HfNb5C4 (space group #12); ML-PBEsol; E_f -0.61 eV per atom
CaSm2TiCu2Rh3 (space group Cmmm); ML-r²SCAN (remark: 4f levels left out); predicted energy gap 0.00 eV
Y2BeAl2B7 (space group #38); ML-r²SCAN; electron-phonon resistivity at 300 K 11.7 μΩ-cm
BiSbO4 (space group #15), Co on the Bi site; ML-r2SCAN with HSE06 band edges (remark: further charges may be stable); trap level E_t − E_v (-1/0) 2.02 eV
Ti3Cu4Ni5Pt2Rh3 (space group #216); ML-r²SCAN; unscreened plasma frequency 2.75 eV
LaSbSe2S (space group #7); ML-r²SCAN; r2SCAN electronic dielectric constant 11.0
AgMg(110)/LaScO3(010) interface; ML-r2SCAN+rVV10 (remark: this method failed a lab check); work of separation 1.56 J m⁻²
Y2Ga15Al2 (space group #166); ML-PBEsol; electron-phonon resistivity at 300 K 25.9 μΩ-cm